# Neural-network predictions for materials that may not exist (not first-principles results)

We ran ML-r²SCAN on the (010) surface of GdSc15O24 in P1 (from the bulk band edges) and found that its VBM depth below vacuum is 5.6 eV. We ran ML-r²SCAN+U on the (110) monoclinic Li4CrNbO6 surface in No. 5 (from the bulk band edges) and found that its VBM depth below vacuum is 4.9 eV. When the (1-10) triclinic C6H4P4N2F8 surface in No. 2 (from the bulk band edges) is calculated with ML-r²SCAN, the VBM depth below vacuum is 6.7 eV. We ran ML-r²SCAN on the (101) tetragonal Y2MoO6 surface in No. 121 (from the bulk band edges) and found that its VBM depth below vacuum is 6.8 eV. We ran ML-r²SCAN on the (0001) rhombohedral Zn3V2O8 surface in No. 166 (from the bulk band edges) and found that its VBM depth below vacuum is 6.9 eV. When the (11-2) surface of SrAl2O4 in P21/m (from the bulk band edges) is calculated with ML-r²SCAN, the VBM depth below vacuum is 5.5 eV. When the (101) tetragonal ordered Sn0.5Si0.5O2 surface in No. 88 (from the bulk band edges) is calculated with ML-r²SCAN, the VBM depth below vacuum is 7.9 eV. When the (0001) surface of Na4Mg7AlBi3As4 in P-3m1 (from the bulk band edges) is calculated with ML-r²SCAN, the VBM depth below vacuum is 2.6 eV. When the (010) monoclinic HfGeO4 surface in No. 14 (from the bulk band edges) is calculated with ML-HSE06, the VBM depth below vacuum is 9.0 eV. When the (100) orthorhombic SrLaAuTe2O surface in No. 63 (from the bulk band edges) is calculated with ML-r²SCAN+rVV10, the VBM depth below vacuum is 4.0 eV. We ran ML-HSE06 on the (110) triclinic MgGeO3 surface in No. 2 (from the bulk band edges) and found that its VBM depth below vacuum is 8.4 eV. When the (100) tetragonal SrCuSF surface in No. 129 (from the bulk band edges) is calculated with ML-HSE06, the VBM depth below vacuum is 4.1 eV. When the (110) surface of CoLa2O4 in I41/a (from the bulk band edges) is calculated with ML-HSE06, the VBM depth below vacuum is 4.2 eV. When the (010) monoclinic BiVSiO6 surface in No. 8 (from the bulk band edges) is calculated with ML-HSE06, the VBM depth below vacuum is 8.6 eV. When the (001) monoclinic Rb2GeO3 surface in No. 12 (from the bulk band edges) is calculated with ML-HSE06, the VBM depth below vacuum is 5.2 eV. We ran ML-r²SCAN on the (01-11) trigonal RbK2TbV2O8 surface in No. 164 (from the bulk band edges) (remark: 4f levels left out) and found that its VBM depth below vacuum is 5.7 eV.